Values estimated by a neural network for real and hypothetical materials (not first-principles results).

When triclinic Sr12MnMo2C2N15 in P-1, #2 (evaluated at temperature T = 300 K) is calculated with ML-r2SCAN meta-GGA, the κ_L at 100 nm grain size is 1.24 W m⁻¹ K⁻¹.
When LiMnVO4 in Cmcm (at 300 K) is calculated with ML-r²SCAN+U, the κ_L at 100 nm grain size is 4.6 W m⁻¹ K⁻¹.
We ran ML-r2SCAN meta-GGA on monoclinic Zn2CuF6 in P2_1/c, #14 (evaluated at temperature T = 300 K) and found that its κ_L at 100 nm grain size is 2.32 W m⁻¹ K⁻¹.
We ran ML-r²SCAN+rVV10 on orthorhombic CuGeO3 (copper germanate) in Pmma, #51 (evaluated at temperature T = 300 K) and found that its κ_L at 100 nm grain size is 8.1 W m⁻¹ K⁻¹.
When rhombohedral CaMnZr2O6 in R3, #146 (evaluated at temperature T = 300 K) is calculated with ML-r²SCAN+U, the κ_L at 100 nm grain size is 3.73 W m⁻¹ K⁻¹.
We ran ML-r2SCAN meta-GGA on orthorhombic CaTm2O4 in Pnma, #62 (evaluated at temperature T = 300 K) and found that its κ_L at 100 nm grain size is 2.61 W m⁻¹ K⁻¹.
We ran ML-r²SCAN+U on Zn2NiWO6 in R3 (at 300 K) and found that its κ_L at 100 nm grain size is 2.50 W m⁻¹ K⁻¹.
When rhombohedral Ca2P2Se6 in R-3, #148 (evaluated at temperature T = 300 K) is calculated with ML-r²SCAN+rVV10, the κ_L at 100 nm grain size is 1.63 W m⁻¹ K⁻¹.
When monoclinic Sr2CrFe3O8 in Cm, #8 (evaluated at temperature T = 300 K) is calculated with ML-r²SCAN+U, the κ_L at 100 nm grain size is 2.26 W m⁻¹ K⁻¹.
We ran ML-r2SCAN meta-GGA on tetragonal ZnAg2Ge9SeS13 in P4_2nm, #102 (evaluated at temperature T = 300 K) and found that its κ_L at 100 nm grain size is 0.66 W m⁻¹ K⁻¹.
We ran ML-r2SCAN meta-GGA on rhombohedral AlCO3 in R-3c, #167 (evaluated at temperature T = 300 K) and found that its κ_L at 100 nm grain size is 22.4 W m⁻¹ K⁻¹.
We ran ML-r2SCAN meta-GGA on orthorhombic CaNd2O4 in Imma, #74 (evaluated at temperature T = 300 K) and found that its κ_L at 100 nm grain size is 3.98 W m⁻¹ K⁻¹.
We ran ML-r2SCAN meta-GGA on tetragonal ordered Ba0.75Sr0.25F2 in I4/mmm, #139 (evaluated at temperature T = 300 K) and found that its κ_L at 100 nm grain size is 3.00 W m⁻¹ K⁻¹.
When orthorhombic CdBe2Te3 in Fdd2, #43 (evaluated at temperature T = 300 K) is calculated with ML-r²SCAN+rVV10, the κ_L at 100 nm grain size is 2.72 W m⁻¹ K⁻¹.
We ran ML-r²SCAN+rVV10 on tetragonal Ag2MgSnSe4 in I-42m, #121 (evaluated at temperature T = 300 K) and found that its κ_L at 100 nm grain size is 0.55 W m⁻¹ K⁻¹.
When NH4Ga4F12 in I-43m (at 300 K) is calculated with ML-r2SCAN meta-GGA, the κ_L at 100 nm grain size is 2.21 W m⁻¹ K⁻¹.
When Mn2Zn8Sb3W3O24 in Cm (at 300 K) is calculated with ML-r²SCAN+U, the κ_L at 100 nm grain size is 1.87 W m⁻¹ K⁻¹.
We ran ML-r2SCAN meta-GGA on monoclinic MgN2 in C2/c, #15 (evaluated at temperature T = 300 K) and found that its κ_L at 100 nm grain size is 12.0 W m⁻¹ K⁻¹.
When triclinic Fr3K2Ca2CuAgSb4 in P-1, #2 (evaluated at temperature T = 300 K) is calculated with ML-r²SCAN+rVV10, the κ_L at 100 nm grain size is 0.44 W m⁻¹ K⁻¹.
When Mg2NiSO6 in R3 (at 300 K) is calculated with ML-r²SCAN+U, the κ_L at 100 nm grain size is 7.4 W m⁻¹ K⁻¹.
When monoclinic CsMnInTe3 in C2/c, #15 (evaluated at temperature T = 300 K) is calculated with ML-r²SCAN+rVV10, the κ_L at 100 nm grain size is 0.49 W m⁻¹ K⁻¹.
When triclinic ordered FrBa0.5Sr0.5NpVO7 in P-1, #2 (evaluated at temperature T = 300 K) is calculated with ML-r2SCAN meta-GGA, the κ_L at 100 nm grain size is 0.78 W m⁻¹ K⁻¹.
When tetragonal CuGa3As2Te2 in P-4m2, #115 (evaluated at temperature T = 300 K) is calculated with ML-r2SCAN meta-GGA, the κ_L at 100 nm grain size is 6.4 W m⁻¹ K⁻¹.
When cubic TiRhSb in F-43m, #216 (evaluated at temperature T = 300 K) is calculated with ML-r2SCAN meta-GGA, the κ_L at 100 nm grain size is 10.6 W m⁻¹ K⁻¹.